In2PdSe4 in I-4
functional: ML-DFT-r2SCAN
Debye temperature from the mean lattice vibrational frequency: 249 K

Ba2CuTeO6 in P-1
functional: ML-DFT-r2SCAN
Debye temperature from the mean lattice vibrational frequency: 573 K

Co2Ag3F7 in C2
functional: ML-r²SCAN+U
Debye temperature from the mean lattice vibrational frequency: 390 K

PdAgSb in F-43m
functional: ML-DFT-r2SCAN
Debye temperature from the mean lattice vibrational frequency: 194 K

Zr6N5 in C2/m
functional: ML-DFT-r2SCAN
Debye temperature from the mean lattice vibrational frequency: 618 K

MnRh6Ru5 in Cmmm
functional: ML-DFT-r2SCAN
Debye temperature from the mean lattice vibrational frequency: 334 K

Si2Se in Cmcm
functional: ML-r²SCAN+rVV10
Debye temperature from the mean lattice vibrational frequency: 525 K

ZrCaNd2O6 in P21/c
functional: ML-DFT-r2SCAN
Debye temperature from the mean lattice vibrational frequency: 587 K

NH4CuF3 in Pna21
functional: ML-DFT-r2SCAN
Debye temperature from the mean lattice vibrational frequency: 1779 K

Sr5Ge3F in I4/mcm
functional: ML-DFT-r2SCAN
Debye temperature from the mean lattice vibrational frequency: 234 K

Al3Mn in Cmmm
functional: ML-DFT-r2SCAN
Debye temperature from the mean lattice vibrational frequency: 479 K

Eu5Ge2O12 in C2/m
functional: ML-DFT-r2SCAN
Debye temperature from the mean lattice vibrational frequency: 613 K

Rh4Sr4O11 in P1
functional: ML-DFT-r2SCAN
Debye temperature from the mean lattice vibrational frequency: 590 K

YSrLiS3 in Cc
functional: ML-DFT-r2SCAN
Debye temperature from the mean lattice vibrational frequency: 395 K

ZrZnF6 in P-31c
functional: ML-DFT-r2SCAN
Debye temperature from the mean lattice vibrational frequency: 512 K

NaRbKH6N3 in P1
functional: ML-DFT-r2SCAN
Debye temperature from the mean lattice vibrational frequency: 1697 K